Surrogate-model predictions

2H-WSe2, first-neighbour pair formed by In occupying one W site and a single Ba atom replacing W / ML-estimated HSE06 / association energy for Ba_W(0) + In_W(-1) → Ba_W–In_W(-1) 0.94 eV